ML-r²SCAN predicts that a (001) slab of monoclinic KMn₃O₇ (C2/m) has a valence band maximum below the vacuum level of 4.18 eV. ML-r2SCAN+rVV10 predicts that the (0001) surface of Na4LiBr5 (R-3m) has a valence band maximum below the vacuum level of 6.97 eV. ML-r2SCAN+U gives the (21-31) surface of MgFe2PtO6 (R3) a valence band maximum below the vacuum level of 5.94 eV. ML-r²SCAN gives the (100) surface of SnCF4Br (Pbca) a valence band maximum below the vacuum level of 7.23 eV. ML-r²SCAN gives a (111) slab of tetragonal MgHfWN₄ (P4₁22) a valence band maximum below the vacuum level of 4.48 eV. ML-r²SCAN gives the (001) surface of LiMoO2(AsO4) (Pnma) a valence band maximum below the vacuum level of 8.21 eV. ML-r2SCAN+rVV10 gives a (101̄) slab of monoclinic Ge₂SnAs₃ (C2/m) a valence band maximum below the vacuum level of 5.07 eV. ML-r2SCAN+U+rVV10 predicts that the (20-1) surface of GaCrO4 (C2/m) has a valence band maximum below the vacuum level of 7.23 eV. ML-r²SCAN gives a (112̄0) slab of rhombohedral Sm₃AlO₆ (R3m) (remark: 4f levels left out) a valence band maximum below the vacuum level of 4.82 eV. ML-r2SCAN+rVV10 predicts that a (100) slab of tetragonal Sr₄As₂Te (I4̄2d) has a valence band maximum below the vacuum level of 3.91 eV. ML-r2SCAN+rVV10 predicts that a (001) slab of orthorhombic Er₂HfS₅ (Pnma) (remark: 4f levels left out) has a valence band maximum below the vacuum level of 6.58 eV. ML-r²SCAN gives a (0001) slab of rhombohedral Be₇SiN₆ (R3̄m) a valence band maximum below the vacuum level of 4.68 eV. ML-r2SCAN+rVV10 predicts that the (102) surface of Sr3CaMg8Zn4Se16 (I-42m) has a valence band maximum below the vacuum level of 5.53 eV. ML-r2SCAN+rVV10 gives a (010) slab of monoclinic Cs₄Y₂Se₉ (C2/c) a valence band maximum below the vacuum level of 3.64 eV. ML-r²SCAN gives a (112̄0) slab of hexagonal Al₃TaN₄ (P6₃mc) a valence band maximum below the vacuum level of 4.09 eV. ML-r2SCAN+rVV10 predicts that the (021) surface of Na2Sn2Se3 (C2/m) has a valence band maximum below the vacuum level of 4.14 eV. ML-r2SCAN+rVV10 gives the (0001) surface of Be2SI2 (P-3c1) a valence band maximum below the vacuum level of 5.90 eV. ML-r²SCAN gives a (100) slab of cubic zinc aluminate (Fd3̄m) a valence band maximum below the vacuum level of 6.09 eV. ML-r2SCAN+rVV10 gives the (11-23) surface of RaThAs2 (R-3m) a valence band maximum below the vacuum level of 3.45 eV. ML-r²SCAN gives a (010) slab of orthorhombic Zn₄Fe₂As₃I₅ (Pmm2) a valence band maximum below the vacuum level of 5.33 eV. ML-r²SCAN predicts that a (011) slab of orthorhombic terbium trihydride (Pmmn) (remark: 4f levels left out) has a valence band maximum below the vacuum level of 4.93 eV. ML-r2SCAN+rVV10 gives the (112) surface of Cd2SeO (P-4m2) a valence band maximum below the vacuum level of 5.94 eV. ML-r2SCAN+rVV10 predicts that a (121) slab of orthorhombic dysprosium orthogallate (Pnma) (remark: 4f levels left out) has a valence band maximum below the vacuum level of 6.69 eV. ML-r²SCAN gives a (001) slab of tetragonal K₂NaPdF₆ (I4/mmm) a valence band maximum below the vacuum level of 5.09 eV.